# Estimates from a network trained on simulations for possibly hypothetical materials (not calculations)

ML-r2SCAN+rVV10 predicts that C16H15ClN4O2 (P-1) has an estimated bandgap energy of 2.66 eV.

ML-r2SCAN+rVV10 predicts that Tm4Mg5Se10S (P-4m2, No. 115) has a shear modulus μ of 39.2 GPa.

ML-DFT-HSE06 predicts that Mg3AlB6O (R3m, No. 160) has an estimated bandgap energy of 0.00 eV.

ML-r2SCAN+rVV10 gives a CaPdF6(01-12) (R-3)/La2O3(110) (Ia-3) stack, coincidence cell 2 (remark: this method failed a lab check) an interfacial work of separation of 0.99 J/m².

ML-DFT-HSE06 gives Li4BiB3W2O14 (P-1, No. 2) a formation energy of -2.20 eV/atom.

ML-r2SCAN with HSE06 band edges gives C_O in Sr2Zn2O2SeS (P3m1, No. 156) (remark: further charges may be stable) an acceptor ionization energy (0/-) of 2.35 eV.

ML-DFT-r2SCAN predicts that B2 RhBe (remark: without LO-TO splitting) has an ω_max(Γ) of 411 cm^-1.

ML-r2SCAN+rVV10 with HSE06 band edges gives 1L-SnSe2 on a CoSi2(111) electrode (remark: this method failed a lab check) an electron Schottky barrier of -0.02 eV.

ML-r2SCAN+rVV10 gives amorphous GeSiTeSe (atomic ratio Ge:Si:Te:Se = 12:12:10:66) (remark: a learned potential made the glass) a density of 4.02 g/cm³.

ML-r2SCAN, quasi-harmonic to first order predicts that V3P (Pm-3n) has a mean linear thermal expansion coefficient at room temperature from r2SCAN of 7.1 ppm/°C.

ML-r2SCAN+rVV10 with HSE06 band edges gives V_Sn in calcium silver tin selenide CaAg2SnSe4 (I222, No. 23) (growth conditions giving the lowest defect formation energy) (remark: further charges may be stable) a formation energy with the Fermi level at midgap of 0.41 eV.

ML-DFT-r2SCAN gives MnGaPo2 (P21/m, No. 11) a formation energy of -0.20 eV/atom.